Surrogate-model predictions

formula; space group; system; functional; result
silicon-I; -; defect pair of the vanadium interstitial and a lattice vacancy; ML-HSE06; binding energy E_b (> 0 is attractive) for neutral defects 3.05 eV
zinc-blende ZnS; F-43m; S_i interstitial beside an As atom occupying a Zn site; ML-HSE06; binding energy (positive if they attract) (Fermi level at mid-gap) 0.84 eV
litharge-type SnO; -; Cl_O-Co_i complex; surrogate HSE06; Fermi-level-dependent binding energy at the conduction band's bottom -0.25 eV
zinc-blende GaAs; -; Br on the As sublattice directly beside La occupying one Ga site; ML-estimated HSE06; binding energy for Br_As(+2) + La_Ga(0) → Br_As–La_Ga(+2) 0.33 eV
wurtzite GaN; -; single Ca atom replacing Ga with Y occupying one Ga site as its nearest neighbour; ML-estimated HSE06; energy released by the reaction Ca_Ga(+1) + Y_Ga(0) → Ca_Ga–Y_Ga(+1) 0.07 eV
rutile SnO2; -; complex of interstitial fluorine and a manganese atom at an interstitial site; ML-HSE06; energy gain upon F_i(0) + Mn_i(+3) → F_i–Mn_i(+3) 1.23 eV
α-quartz SiO2; -; complex of a Cu interstitial and a Na interstitial; estimated HSE06; pair binding energy for a Fermi level at the valence band's top -1.44 eV
β-Ga2O3; -; Ga vacancy paired with a K atom at an interstitial site; estimated HSE06; stabilization energy of the pair in v_Ga(-2) + K_i(+1) → v_Ga–K_i(-1) 2.36 eV